A fitted model's guesses for real and hypothetical materials (not calculations).

Calculations on the (311) MoIr₂Pt surface (Ama2) with ML-PBEsol yield a surface energy of 2.7 J/m².

With ML-RPBE, we obtain for the (101) MnPt surface (P4/mmm) an adsorption energy of CO by RPBE of -1.1 eV.

Calculations on GdAl₂₃TiGe₅O₄₈ (P1) (T/K = 300) with ML-r2SCAN yield an isotopically pure lattice thermal conductivity of 11 W/(m K).

With ML-r2SCAN, we obtain for La2SiO4(HfO3) (C2/m) a static permittivity of 15.

Calculations on P63mc AlN(11-20) on R-3m BaTiF6(01-12) with ML-r²SCAN+rVV10 with HSE06 band edges yield a valence offset (film less substrate) of 4.0 eV.

Calculations on a β-Ga₀.₅Al₁.₅O₃/β-In₀.₂₅Al₀.₇₅GaO₃ heterostructure, coherently strained to (2̄01)-oriented β-Al₀.₅Ga₁.₅O₃ with an ML model of a dielectric-dependent hybrid + spin-orbit coupling (remark: this method failed a lab check) yield an electron barrier from the first layer into the second of -0.7 eV.

Calculations on CdFe₂Te₄ (I4̄) with ML-r2SCAN yield an electronic permittivity by r2SCAN of 11.

Calculations on ZrTe₅ (010) (Cmcm) on top of Ta₂B (001) (I4/mcm) with ML-r²SCAN+rVV10 (remark: this method failed a lab check) yield a work of separation of 2.1 J/m².

With ML-HSE06, we obtain for SrMoF5 (C2/c) an estimated band gap of 3.8 eV.

With ML-r2SCAN, we obtain for V₂Zn₃Al₃ (Immm) an energy of formation of -0.2 eV per atom.

Calculations on Ba2NiAgZn6 (Fm-3m) with ML-r2SCAN yield a plasma frequency of 3.4 eV.

With ML-r²SCAN with HSE06 band edges, we obtain for O on the N site (ON) in ZnAlON (Pca2₁) (remark: further charges may be stable) a transition level above valence band (+1/0) of 3.6 eV.

Calculations on the (11-20) surface of NaBeAsO4 (R3) with ML-r2SCAN yield a surface energy of 0.9 J/m².

With ML-r2SCAN, we obtain for V₇Zn₄Te₂S₈ (P4₂/mmc) an energy of formation of -0.9 eV per atom.

With ML-HSE06, we obtain for Na2Li8BIO12 (P21/m) an estimated band gap of 4.1 eV.

Calculations on RbNdO₂ (0001) (R3̄m) covered by NbAs₂ (101̄) (C2/m) with ML-r²SCAN+rVV10 with HSE06 band edges (remark: this method failed a lab check; 4f levels left out) yield an electron barrier of 4.1 eV.

With ML-r2SCAN, we obtain for the (103) Be₂GeSiN₄ surface (I4̄2m) a surface energy of 2.9 J/m².

With ML-r²SCAN+rVV10, we obtain for the (001) Sb₃Te surface (P4/mmm) a work function of 4.4 eV.

Calculations on the (0001) surface of Ca2CuGa3 (P63/mmc) with ML-r2SCAN yield a surface energy of 0.9 J/m².

With ML-r²SCAN+rVV10, we obtain for Te₆Mo₂OsRuI₂ (P6₃22) a bulk modulus of 52 GPa.

Calculations on the (010) Ti₃TaO₈ surface (P2) with ML-r2SCAN yield an ionization potential of 4.3 eV.

With ML-r2SCAN, we obtain for a neutral missing N atom (VN) in ZrTi₂Si₃N₈ (P2₁) (nitrogen chemical potential at its upper limit) a defect formation energy of 2.9 eV.

With ML-r²SCAN+rVV10, we obtain for the (011̄2) RuPoBr₆ surface (R3) (from the bulk band edges) an ionization potential of 6.1 eV.

With ML-r²SCAN with HSE06 band edges, we obtain for Cs vacancy in CsZnPS4 (Pna21) (remark: further charges may be stable) a transition level above valence band (0/-1) of 0.8 eV.

With ML-r2SCAN, we obtain for the (101) BaSc₂CoS₅ surface (I4/mcm) (from the bulk band edges) an ionization potential of 5.7 eV.

Calculations on a missing Ag atom (VAg) in AgBeInS₃ (Cm) (defect formation energy minimized over growth conditions) with ML-r²SCAN+rVV10 with HSE06 band edges (remark: further charges may be stable) yield a formation energy with Fermi level in mid gap of 0.0 eV.

Calculations on Zr₂TiO₆ (I4₁/amd) with ML-r²SCANh yield an energy of formation of -3.6 eV per atom.

With ML-r2SCAN, we obtain for the (101̄) Au₃Ge₂Bi₂ surface (C2/m) a work function of 4.3 eV.

Calculations on MoN₂ (Cm) with ML-r2SCAN yield an energy of formation of -0.3 eV per atom.

With ML-r²SCANh, we obtain for Li2SnGeO4 (Cm) (remark: without LO-TO splitting) a top optical phonon of 795 cm⁻¹.

With ML-r²SCAN with HSE06 band edges, we obtain for H in an interstitial position (Hᵢ) in Zn₄O(AsO₄)₂ (P2₁/c) (remark: further charges may be stable) a transition level above valence band (+1/0) of 3.7 eV.

Calculations on K₇BaEr₂B₁₅O₃₀ (P1̄) with ML-r2SCAN yield an energy of formation of -2.8 eV per atom.